Estimated by a model fitted to DFT

HfO2 in Pca21, Lu_Hf substitutional defect adjacent to a single La atom replacing Hf by surrogate HSE06 -> pair binding energy at total charge 0 0.71 eV
4H-SiC, Li substituting for C adjacent to substitutional P on the Si site by ML-predicted HSE06 (remark: shallow levels aren't counted) -> -1/-2 charge-state transition energy above the VBM 2.03 eV